Machine-learning estimates for known or invented materials

Calculations on Sr₇Ge₇PtS₂₂ (P3) with ML-r2SCAN yield a predicted band gap of 1.46 eV.